Estimates, from a fitted model

Columns: ML-estimated forbidden gap [electronvolts]; ML-estimated melting temperature [kelvins]; ML-estimated volume per atom [Å³/atom]
PbSe2SO8 | 4.43 783 14.3
K2Sc2CdSi3Se7 | 1.79 1158 26
Pb0.8Sr0.2S | 1.19 1361 26
Re0.97Mo0.03PbClO4 | 3.35 784 17.3
BaHgSnSe4 | 2.21 1106 31
Sr2MgN2 | 1.72 1474 19.2
LaYCdSe4 | 1.96 1571 28
tetragonal Cd4SSe2Te (I-42m) | 1.59 1401 28
Cs0.08Rb1.92CdCl4 | 4.90 813 31
As3P3Ir | 0.61 1324 18.0
triclinic NbAg(PSe3)2 (P1) | 1.21 960 24
BiS0.85Se0.15I | 1.47 806 30
Rb2NaCeCl6 | 3.65 982 32
Li4.37Ti0.0267Ga0.8633Sn0.24Se4 | 2.50 1104 21
CaCu2SiTe4 | 1.27 1082 27
CaBeAs2 | 0.75 1498 19.3
Rb4AuSbCl12 | 1.98 631 29
BaSe0.7O0.3 | 3.12 1829 31
Sm2Na4Ti3Ta2O16 | 3.41 1802 12.4
BaFeSF | 1.68 1503 19.7
BaHfAg2Se4 | 1.58 1271 27
CdAg2GeSe4 | 1.42 1073 26
Ba2La0.2Sm0.8InTe5 | 1.33 1360 36
Sn2Sb2Te4Se | 0.51 825 31
Cd0.28SeZn0.72 | 2.30 1521 24
Ag2Zn(SiSe3)2 | 2.42 1059 23
Ga4Ag2Te7 | 1.17 1003 30
Sr2Zn2SnSb4 | 0.25 1059 29
Mn0.14Zn0.86GeN2 | 2.83 1665 11.8
Zn0.97Cd0.03Te | 2.24 1466 28
Ag3SBr0.3I0.7 | 1.01 914 23
Tb4In0.1SbGa0.9S9 | 2.21 1485 22